Estimates from a network trained on simulations (not calculations):

When Pb₂Na₂Ge₂O₇ in Cc, #9 is calculated with ML-DFT (r2SCAN), the C13 is 27 GPa.
When the Ce-Sr-Zn compound Ce₂SrZn₆ in P6/mmm, #191 is calculated with ML-DFT (r2SCAN), the C13 is 35 GPa.
We ran ML-DFT (r2SCAN) on the Ga-Mn-Ta-Sn compound GaMnTaSn in Pmmm, #47 and found that its C13 is 81 GPa.
When the sodium palladium oxide Na₂PdO₂ in Immm, #71 is calculated with ML-DFT (r2SCAN), the C13 is 41 GPa.